Predictions of a model fitted to DFT for real and hypothetical materials

1L ZrS2 supported on PtTe by ML-r2SCAN+rVV10 with HSE06 band edges (remark: this method failed a lab check) -> n-type barrier height 0.3 eV
1L SnSe2 supported on Au(110) by ML-r2SCAN+rVV10 with HSE06 band edges (remark: this method failed a lab check) -> n-type barrier height 0.0 eV
1L SnSe2 supported on TiTe2 by ML-r2SCAN+rVV10 with HSE06 band edges (remark: this method failed a lab check) -> n-type barrier height 0.2 eV
1L TiS3 supported on Ru(0001) by ML-r2SCAN+rVV10 with HSE06 band edges (remark: this method failed a lab check) -> n-type barrier height 0.1 eV
1L h-BN supported on TiS2 by ML-r2SCAN+rVV10 with HSE06 band edges (remark: this method failed a lab check) -> n-type barrier height 4.0 eV
1L ZrSe2 supported on Ta2Se by ML-r2SCAN+rVV10 with HSE06 band edges (remark: this method failed a lab check) -> n-type barrier height 0.2 eV
1L Bi2Se3 supported on 1T-TaS2 by ML-r2SCAN+rVV10 with HSE06 band edges (remark: this method failed a lab check) -> n-type barrier height -0.2 eV
1L PtTe2 supported on TiTe2 by ML-r2SCAN+rVV10 with HSE06 band edges (remark: this method failed a lab check) -> n-type barrier height 0.8 eV
1L h-BN supported on Fe(100) by ML-r2SCAN+rVV10 with HSE06 band edges (remark: this method failed a lab check) -> n-type barrier height 1.8 eV
1L Sb2Te3 supported on Y(10-10) by ML-r2SCAN+rVV10 with HSE06 band edges (remark: this method failed a lab check) -> n-type barrier height 0.0 eV
1L PbI2 supported on Cu(100) by ML-r2SCAN+rVV10 with HSE06 band edges (remark: this method failed a lab check) -> n-type barrier height -0.2 eV
1L WSi2N4 supported on TiTe2 by ML-r2SCAN+rVV10 with HSE06 band edges (remark: this method failed a lab check) -> n-type barrier height 2.0 eV
1L MoSSe (Se side down) supported on Tl(10-10) by ML-r2SCAN+rVV10 with HSE06 band edges (remark: this method failed a lab check) -> n-type barrier height 0.5 eV
1L PtS2 supported on MoSi2(110) by ML-r2SCAN+rVV10 with HSE06 band edges (remark: this method failed a lab check) -> n-type barrier height 1.0 eV
monolayer GaSe on Re(0001) by ML-r2SCAN+rVV10 with HSE06 band edges (remark: this method failed a lab check) -> n-type barrier height 0.7 eV
monolayer PdSe2 on Ru(10-10) by ML-r2SCAN+rVV10 with HSE06 band edges (remark: this method failed a lab check) -> n-type barrier height 1.2 eV